Compound & Method & Remark & Result \\
\hline
GaSb$_{0.9375}$As$_{0.0625}$/In$_{0.25}$Al$_{0.75}$As$_{0.5625}$Sb$_{0.4375}$ heterojunction grown on InP(001) & ML-HSE06 with spin–orbit coupling & this method failed a lab check & VBM of GaAs$_{0.0625}$Sb$_{0.9375}$ relative to In$_{0.25}$Al$_{0.75}$As$_{0.5625}$Sb$_{0.4375}$ 0.73 eV \\
Ge$_{0.03125}$Si$_{0.96875}$/Si$_{0.78125}$Ge$_{0.1875}$Sn$_{0.03125}$ heterojunction grown on ZnSe(110) & ML-HSE06 with spin–orbit coupling & this method failed a lab check & VBM of Si$_{0.96875}$Ge$_{0.03125}$ relative to Si$_{0.78125}$Ge$_{0.1875}$Sn$_{0.03125}$ -0.13 eV \\
In0.3125Al0.6875As0.3125P0.6875/Al0.875Ga0.125As0.6875P0.3125 on AlAs0.75Sb0.25(001) & ML-HSE06 with spin–orbit coupling & this method failed a lab check & VBM of In$_{0.3125}$Al$_{0.6875}$As$_{0.3125}$P$_{0.6875}$ relative to Al$_{0.875}$Ga$_{0.125}$As$_{0.6875}$P$_{0.3125}$ -0.09 eV \\
Ga$_{0.3125}$Al$_{0.6875}$P/Ga$_{0.75}$Al$_{0.25}$P heterojunction grown on AlP(110) & ML-HSE06 with spin–orbit coupling & this method failed a lab check & VBM of Al$_{0.6875}$Ga$_{0.3125}$P relative to Al$_{0.25}$Ga$_{0.75}$P -0.27 eV \\
Ga$_{0.5}$In$_{0.5}$P/Mg$_{0.875}$Cd$_{0.125}$S heterojunction grown on GaAs(001) & ML-HSE06 with spin–orbit coupling & this method failed a lab check & VBM of In$_{0.5}$Ga$_{0.5}$P relative to Cd$_{0.125}$Mg$_{0.875}$S 1.87 eV \\
In$_{0.25}$Ga$_{0.75}$As$_{0.3125}$Sb$_{0.6875}$/AlAs$_{0.125}$P$_{0.1875}$Sb$_{0.6875}$ heterojunction grown on InAs$_{0.9375}$Sb$_{0.0625}$(110) & ML-HSE06 with spin–orbit coupling & this method failed a lab check & VBM of In$_{0.25}$Ga$_{0.75}$As$_{0.3125}$Sb$_{0.6875}$ relative to AlAs$_{0.125}$P$_{0.1875}$Sb$_{0.6875}$ 0.42 eV \\
In0.3125Ga0.6875As/InAs on In0.47Al0.53As(001) & ML-HSE06 with spin–orbit coupling & this method failed a lab check & VBM of In$_{0.3125}$Ga$_{0.6875}$As relative to InAs -0.11 eV \\
In0.0625Ga0.9375Sb/GaSb on In0.4375Ga0.5625As(001) & ML-HSE06 with spin–orbit coupling & this method failed a lab check & VBM of In$_{0.0625}$Ga$_{0.9375}$Sb relative to GaSb 0.03 eV \\
Ge$_{0.25}$Si$_{0.75}$/Ge$_{0.125}$Si$_{0.875}$ heterojunction grown on Si$_{0.375}$Ge$_{0.625}$(001) & ML-HSE06 with spin–orbit coupling & this method failed a lab check & VBM of Si$_{0.75}$Ge$_{0.25}$ relative to Si$_{0.875}$Ge$_{0.125}$ 0.06 eV \\
In$_{0.1875}$Al$_{0.3125}$Ga$_{0.5}$Sb/CdTe$_{0.8125}$S$_{0.1875}$ heterojunction grown on In$_{0.625}$Ga$_{0.375}$Sb(001) & ML-HSE06 with spin–orbit coupling & this method failed a lab check & VBM of In$_{0.1875}$Al$_{0.3125}$Ga$_{0.5}$Sb relative to CdS$_{0.1875}$Te$_{0.8125}$ 0.74 eV \\
In0.0625Ga0.9375As0.1875P0.8125/Al0.5625Ga0.4375As0.3125P0.6875 on GaP(001) & ML-HSE06 with spin–orbit coupling & this method failed a lab check & VBM of In$_{0.0625}$Ga$_{0.9375}$As$_{0.1875}$P$_{0.8125}$ relative to Al$_{0.5625}$Ga$_{0.4375}$As$_{0.3125}$P$_{0.6875}$ 0.26 eV \\
Ga$_{0.75}$In$_{0.25}$P/In$_{0.6875}$Al$_{0.25}$Ga$_{0.0625}$As$_{0.5}$P$_{0.5}$ heterojunction grown on GaP(001) & ML-HSE06 with spin–orbit coupling & this method failed a lab check & VBM of In$_{0.25}$Ga$_{0.75}$P relative to In$_{0.6875}$Al$_{0.25}$Ga$_{0.0625}$As$_{0.5}$P$_{0.5}$ -0.39 eV \\
Si$_{0.5625}$Ge$_{0.40625}$Sn$_{0.03125}$/Ge$_{0.5}$Si$_{0.5}$ heterojunction grown on Ge(110) & ML-HSE06 with spin–orbit coupling & this method failed a lab check & VBM of Si$_{0.5625}$Ge$_{0.40625}$Sn$_{0.03125}$ relative to Si$_{0.5}$Ge$_{0.5}$ -0.01 eV \\
CdTe$_{0.0625}$S$_{0.9375}$/Ga$_{0.5625}$In$_{0.4375}$As heterojunction grown on InP(001) & ML-HSE06 with spin–orbit coupling & this method failed a lab check & VBM of CdS$_{0.9375}$Te$_{0.0625}$ relative to In$_{0.4375}$Ga$_{0.5625}$As -1.07 eV \\
Ga$_{0.375}$Al$_{0.625}$Sb/In$_{0.9375}$Al$_{0.0625}$As$_{0.5}$P$_{0.5}$ heterojunction grown on InP(001) & ML-HSE06 with spin–orbit coupling & this method failed a lab check & VBM of Al$_{0.625}$Ga$_{0.375}$Sb relative to In$_{0.9375}$Al$_{0.0625}$As$_{0.5}$P$_{0.5}$ 0.81 eV \\
AlSb$_{0.5625}$As$_{0.4375}$/In$_{0.375}$Al$_{0.0625}$Ga$_{0.5625}$As$_{0.125}$P$_{0.875}$ heterojunction grown on GaP$_{0.1875}$Sb$_{0.8125}$(001) & ML-HSE06 with spin–orbit coupling & this method failed a lab check & VBM of AlAs$_{0.4375}$Sb$_{0.5625}$ relative to In$_{0.375}$Al$_{0.0625}$Ga$_{0.5625}$As$_{0.125}$P$_{0.875}$ 0.08 eV \\